Estimates for ideal, clean interfaces

Calculations on P63/mmc PtSn(10-10) on Fm-3m HoTe(100) with ML-estimated r²SCAN+rVV10 yield an ideal work of separation of 1.47 J/m².
Calculations on Cmcm YSi(111) on Pm-3m VTc(100) with ML-estimated r²SCAN+rVV10 yield an ideal work of separation of 4.35 J/m².